# A fitted model's guesses

## titanium aluminide (101)/tantalum pentoxide (110)
ML-r²SCAN+rVV10 results
remark: this method failed a lab check
interfacial work of separation: 1.7 J/m²

## Hf3Ge2 on GaAs(001)
ML-DFT (r2SCAN) results
interface energy E_int: 0.5 J/m²

## Pb3HfC4 (space group I-43m)
ML-hybrid DFT (HSE06) results
estimated energy band gap: 0.4 eV

## Mg2AlO2(BO3) (space group Pbam), (201) surface
ML-r²SCAN+rVV10 results
E_vac − E_VBM: 5.8 eV